Estimated by a model fitted to DFT

## NiSi(001) (Pnma)/NbB2(10-11) (P6/mmm) stack
estimated r2SCAN+rVV10 results
work of separation: 2.72 J/m²

## FeNi3(111) (Pm-3m)/BaF2(111) (Fm-3m) stack
estimated r2SCAN+rVV10 results
remark: this method failed a lab check: work of separation
work of separation: 0.62 J/m²